Machine-learning estimates, not calculations

Formula	Functional	Remark	Work of separation [J/m²]
AuSn(10-10) on Pt<sub>2</sub>Si<sub>3</sub>(0001)	ML-estimated r2SCAN+rVV10	-	1.8
Pm-3m ScAl3(100) on Pm-3m LaPb3(110)	ML-estimated r2SCAN+rVV10	-	1.58
Fm-3m TiN(100) on Pm-3m YZn(100)	ML-estimated r2SCAN+rVV10	-	1.94
Au(001) on Li2CO3(001) (zabuyelite structure)	ML-estimated r2SCAN+rVV10	this method failed a lab check: a work of adhesion's change between two substrates	0.45
copper(110) on MgPdF<sub>6</sub>(01-12)	ML-estimated r2SCAN+rVV10	this method failed a lab check: work of separation	2.88
B<sub>13</sub>C<sub>2</sub>(0001) on Pt<sub>3</sub>Si(11-1)	ML-estimated r2SCAN+rVV10	-	4.43
HfW<sub>2</sub>(100) on thallium(10-10)	ML-estimated r2SCAN+rVV10	-	2.59
rhenium(0001)/Ti-terminated tetragonal perovskite-type lead titanate (100) interface	ML-estimated r2SCAN+rVV10	this method failed a lab check: a work of adhesion's change between two substrates	2.03
Nb<sub>4</sub>AlC<sub>3</sub>(0001) on ScPt<sub>3</sub>(110)	ML-estimated r2SCAN+rVV10	-	5.33
ScRh<sub>3</sub>(111) on tantalum hemicarbide (0001)	ML-estimated r2SCAN+rVV10	-	5.34
iridium(001)/Ta-terminated CuAl2-type ditantalum boride (001) interface	ML-estimated r2SCAN+rVV10	this method has passed no lab check, and failed one on pairs that react	6.57
rhodium(111)/orthorhombic perovskite-type lanthanum gallate (120) interface	ML-estimated r2SCAN+rVV10	this method failed a lab check: a work of adhesion's change between two substrates	1.74
Fm-3m NbN(100) on P-3m1 Ho2O2Se(01-11)	ML-estimated r2SCAN+rVV10	this method failed a lab check: work of separation	1.33
P4/nmm InBi(001) on R-3m RbSmS2(0001)	ML-estimated r2SCAN+rVV10	this method failed a lab check: work of separation	0.21
P4/mmm FePd(001) on Fm-3m SrSe(100)	ML-estimated r2SCAN+rVV10	this method failed a lab check: work of separation	1.19
hexagonal cadmium sulfide (0001)A on potassium peroxide (111)	ML-estimated r2SCAN+rVV10	-	0.44
rhodium(100) on K<sub>2</sub>PtS<sub>2</sub>(011)	ML-estimated r2SCAN+rVV10	this method failed a lab check: work of separation	1.4
Y<sub>3</sub>Ge<sub>5</sub>(010) on tetragonal molybdenum dioxide (100)	ML-estimated r2SCAN+rVV10	-	1.82
Cmcm ZrSi2(010) on Fm-3m Co2MnAl(100)	ML-estimated r2SCAN+rVV10	-	4.14
TaIr<sub>3</sub>(100) on Mg<sub>3</sub>NF<sub>3</sub>(100)	ML-estimated r2SCAN+rVV10	this method failed a lab check: work of separation	1.93
vanadium monoboride (010) on lead sulfide (110)	ML-estimated r2SCAN+rVV10	this method failed a lab check: work of separation	2.15
P63/mmc Mg(0001) on Pnma FeB(110)	ML-estimated r2SCAN+rVV10	-	1.77
P21/m TaSe3(001) on P213 RuGe(110)	ML-estimated r2SCAN+rVV10	this method failed a lab check: work of separation	1.02
sodium(111) on Sr<sub>3</sub>SnO(100)	ML-estimated r2SCAN+rVV10	-	0.79
yttrium tantalate (010) on tetragonal hafnium oxide (100)	ML-estimated r2SCAN+rVV10	-	1.78
aluminum nitride (0001)A on cesium oxide (0001)	ML-estimated r2SCAN+rVV10	-	0.67
osmium(10-10) on iridium oxide (100)	ML-estimated r2SCAN+rVV10	-	3.46
NbIr(110) on Ba<sub>3</sub>P<sub>4</sub>(010)	ML-estimated r2SCAN+rVV10	this method failed a lab check: work of separation	2.27
magnesium stannide (111) on lithium sulfide (110)	ML-estimated r2SCAN+rVV10	-	0.79
R-3c GaF3(0001) on I-42d SiO2(101)	ML-estimated r2SCAN+rVV10	-	1.45
Pt<sub>3</sub>Si(11-1) on tin(110)	ML-estimated r2SCAN+rVV10	-	2.45
ruthenium diboride (110) on Si<sub>3</sub>Ge(112) [diamond structure (110)]	ML-estimated r2SCAN+rVV10	this method failed a lab check: work of separation	3.06